Output of a DFT surrogate for known or invented materials.

Cd (0001) on top of NaTaO₃ (010) was studied in ML-r²SCAN+rVV10 with HSE06 band edges, where its Φ_Bn equals 0.46 eV.
Within an ML model of a dielectric-dependent hybrid+SOC, the β-AlIn₀.₂₅Ga₀.₇₅O₃/β-Al₀.₅In₀.₅GaO₃ heterojunction, coherently strained to (001)-oriented β-Al₀.₇₅Ga₁.₂₅O₃ (remark: this method failed a lab check) is found to have a conduction band lineup (β-Al₀.₅In₀.₅GaO₃ measured from β-AlIn₀.₂₅Ga₀.₇₅O₃) of -0.63 eV.
PbHfS₃ in No. 62 was studied in ML-r²SCAN+rVV10, where its m_h* equals 0.91 m₀.
Within ML-r²SCAN with HSE06 band edges, Te vacancy in AgZnInTe3 in Cc (in the growth that favours it most) (remark: further charges may be stable) is found to have a ΔH_f (E_F = E_VBM + E_g/2) of 1.75 eV.